ML-HSE06 gives KLiLaNbO₅ (#129) (remark: without LO-TO splitting) a highest-frequency Γ mode without LO–TO splitting of 862 cm^-1. ML-HSE06+D3 predicts that SiTe2AsIr2 (P21/c) (remark: without LO-TO splitting) has a highest-frequency Γ mode without LO–TO splitting of 454 cm^-1. ML-r2SCAN+rVV10 gives C₇H₆P₄Zn (#15) (remark: without LO-TO splitting) a highest-frequency Γ mode without LO–TO splitting of 3015 cm^-1. ML-r2SCAN+U gives CoNbO₄ (#60) (remark: without LO-TO splitting) a highest-frequency Γ mode without LO–TO splitting of 852 cm^-1. ML-r2SCAN+rVV10 predicts that VReSiSb₂WS₁₁ (#2) (remark: without LO-TO splitting) has a highest-frequency Γ mode without LO–TO splitting of 535 cm^-1. ML-r²SCAN gives K2TlZn2CdSbTe6 (I-42m) (remark: without LO-TO splitting) a highest-frequency Γ mode without LO–TO splitting of 190 cm^-1. ML-r2SCAN+rVV10 predicts that CsEuGeS₄ (#19) (remark: without LO-TO splitting) has a highest-frequency Γ mode without LO–TO splitting of 410 cm^-1. ML-r²SCAN gives CsZrTiNbO₇ (#2) (remark: without LO-TO splitting) a highest-frequency Γ mode without LO–TO splitting of 884 cm^-1. ML-r2SCANh gives RbCO₃ (#15) (remark: without LO-TO splitting) a highest-frequency Γ mode without LO–TO splitting of 1574 cm^-1. ML-r2SCAN+U predicts that ThSc₆VZn₃O₁₅ (#227) (remark: without LO-TO splitting) has a highest-frequency Γ mode without LO–TO splitting of 657 cm^-1. ML-r2SCANh predicts that Al₂Zr₅O₁₃ (#10) (remark: without LO-TO splitting) has a highest-frequency Γ mode without LO–TO splitting of 890 cm^-1. ML-r²SCAN predicts that K2Gd(HSbO3)2Cl (P-3m1) (remark: without LO-TO splitting) has a highest-frequency Γ mode without LO–TO splitting of 3156 cm^-1.